For the model, TbCeS3 gets an ML-estimated band gap of 1.2 electron volts.

For the model, Zn1.02Cu2.06Si0.41Ge0.5358Pb0.0342Se4 gets an ML-estimated band gap of 1.2 electron volts.

For the model, Eu3Sb3.6Bi0.4O9 gets an ML-estimated band gap of 1.8 electron volts.

For the model, SbGaTeSe2 gets an ML-estimated band gap of 1.2 electron volts.

For the model, HgS2Sr gets an ML-estimated band gap of 2.0 electron volts.

For the model, Ag3AsS2.4Se0.6 gets an ML-estimated band gap of 2.3 electron volts.